Formula, Space group, System, Method, Remark, Result
YMn2Au10, "Fmmm, orthorhombic", -, ML-DFT-r2SCAN, -, plasma frequency 4.15 eV
Ti2InFeNi4O9, "P-1, triclinic", -, ML-r²SCAN+U, -, predicted band gap 1.10 eV
TiRu on InAs(001), -, -, ML-r²SCAN with HSE06 band edges, this method failed a lab check, electron barrier -0.41 eV
TiNbFe, "I4mm, tetragonal", (101) facet, ML-DFT-r2SCAN, -, surface energy 2.51 J/m2
interface between PtTe and Ga2AsSb (001), -, -, ML-DFT-r2SCAN, -, interface energy 0.40 J/m²
BeAl4SiO11, "P-1, triclinic", V(Be) defect, ML-r²SCAN with HSE06 band edges, further charges may be stable, transition level above valence band (0/-1) 1.67 eV
"Cu2O (111) covered by Ca3SnO (100), fit 2", -, -, ML-r²SCAN+rVV10 with HSE06 band edges, -, valence offset (film less substrate) 1.96 eV
CoZr6N8, "Fm-3m, cubic", (100) facet, an ML model of the study of adsorption in HSE06+D4 (starting from r²SCAN's structures), -, adsorption energy of H by HSE06+D4 -1.14 eV
HfMg3Sc4Mn4O16, R-3, -, ML-r²SCAN+U, without LO-TO splitting, highest zone-center phonon frequency 671 cm-1
Sc2(TeO4)3, "R-3, rhombohedral", "(0001) facet, from the bulk band edges", ML-DFT-r2SCAN, -, ionization energy 8.43 eV
a-Al0.57Si0.43OxNy (N/(N+O) = 0.06), -, -, ML-r²SCAN+rVV10, a learned potential made the glass, Young's modulus 115 GPa
La3BiO4F4, "Amm2, orthorhombic", -, ML-DFT-r2SCAN, -, mean electron effective mass 1.44 m_e